Surrogate-model predictions

Pm$\bar{3}$m VRh$_{3}$(100)/P4/mmm SrNb$_{4}$O$_{6}$(001) interface by ML-predicted r2SCAN+rVV10 => interface separation energy 2.01 J m⁻²
Pm-3m HoMg(100) on R-3m Ti8C5(01-12) by ML-predicted r2SCAN+rVV10 => interface separation energy 2.3 J m⁻²
Fm$\bar{3}$m K$_{2}$SnCl$_{6}$(110)/Pnma Ca$_{2}$SiO$_{4}$(100) interface by ML-predicted r2SCAN+rVV10 => interface separation energy 0.55 J m⁻²
P4/mmm TaRu(101)/Fm$\bar{3}$m MgO(100) interface by ML-predicted r2SCAN+rVV10 (remark: this method failed a lab check: work of separation) => interface separation energy 1.73 J m⁻²